Learned estimates of DFT results for known or invented materials:

ML-r²SCAN run on Li3NbSi3O8 in P2/m finished: bulk modulus = 96 GPa
ML-HSE06 run on Sr9ScP7 in Pnma finished: high-frequency dielectric constant = 6.72
ML-r²SCAN+rVV10 with HSE06 band edges run on orthorhombic CaNb2O4(010)/monoclinic V2O5(001) heterointerface finished: valence-band edge of CaNb2O4 above that of V2O5 = 2.39 eV
ML-r²SCAN run on Sm/4H-SiC(000-1) Schottky contact finished: interfacial energy γ = 0.95 J/m2